Within ML-r2SCAN, Mg5Cr2C7 (space group P63mc, #186) is found to have a static dielectric constant of 19.

Sr2InAlO5 (space group P-1, #2) was studied in ML-r2SCAN+U and HSE06, where its static dielectric constant equals 12.

Within ML-r2SCAN+U and HSE06, FeTiSbO6 (space group P42nm, #102) is found to have a static dielectric constant of 26.

Sr2HfO4 (space group I4/mmm, #139) was studied in ML-r2SCANh, where its static dielectric constant equals 43.

Within ML-r2SCAN+U and HSE06, Sr2AcTaO6 (space group P21/m, #11) is found to have a static dielectric constant of 30.

LiCr2Re2F15 (space group P6322, #182) was studied in ML-r2SCAN+U and PBEsol+U, where its static dielectric constant equals 5.3.

Within ML-r2SCAN and HSE06, La4HgO7 (space group Cm, #8) is found to have a static dielectric constant of 19.

Mg7MnMo16O32 (space group I-42m, #121) was studied in ML-r2SCAN+U, with HSE06's ε∞, where its static dielectric constant equals 9.